Estimated by a model fitted to DFT

[surrogate r2SCAN+rVV10] I4_1/a SrAu2O4(100)/R-3m CuInO2(01-12) junction: work of separation = 1.68 J/m²